Estimates for ideal, clean interfaces

ML-predicted r²SCAN+rVV10 run on I41/amd BaCu2O2(001) on I-42d CdGeAs2(100) finished: work of separation = 1.3 J m⁻²
ML-predicted r²SCAN+rVV10 run on Ni3B(010) on top of Pd5B2(201) finished: work of separation = 4.3 J m⁻²